Rough figures, taken from calculations and perturbed at random

We ran approximate HSE06 on P on Si's site next to a vacancy of Si in 4H-SiC (P63mc) (remark: P_Si–v_Si can rearrange into a lower defect; v_Si can rearrange into a lower defect) and found that its neutral-state association energy is 2.54 eV.

We ran approximate r2SCAN on interstitial B in orthorhombic NiSi and found that its hopping barrier for long-range diffusion (along [1 0 0]) is 1.15 eV.

We ran approximate HSE06 on Ga at a site normally held by Ge and the O monovacancy on neighbouring sites in rutile GeO2 (P42/mnm) and found that its complex binding energy for total charge -1 is 0.27 eV.

When Al in place of one Zn atom next to In in place of one Zn atom in wurtzite ZnO is calculated with approximate HSE06, the binding energy when E_F lies at mid-gap is -0.64 eV.